Values estimated by a neural network for real and hypothetical materials:

amorphous In63Ta29Mg8 oxide
functional: ML-r2SCAN+rVV10
remark: a learned potential made the glass
mean bond length: 2.100 angstrom

Zr3CS in Cmcm
functional: ML-r²SCAN
ratio of bulk modulus to shear modulus: 1.70

monoclinic Ag₂TiCl₄F₂ in C2/m
functional: ML-r2SCAN+rVV10
mh* (DOS): 3.26 m₀

MoHgF5 in P21/c
functional: ML-r2SCAN+rVV10
volume per atom: 15.3 Å3/atom

monoclinic PO(AsO₄) in P2/c
functional: ML-r²SCAN
density: 3.91 g/cm3

Ba2CaZn6 in P6/mmm
functional: ML-r²SCAN
colour parameter L*: 85.5

CsTaWO6 in R3
functional: ML-r²SCAN
universal anisotropy index A^U: 2.56

rhombohedral Nb₃Sb(AsO₄)₆ in R3
functional: ML-r2SCAN shifted to the HSE06 gap
static refractive index n(0): 1.90